Estimates for ideal, clean interfaces

## hexagonal Ru7B3 (0001) covered by bcc Cr (111)
ML-predicted r2SCAN+rVV10 results
work of separation: 5.33 J/m²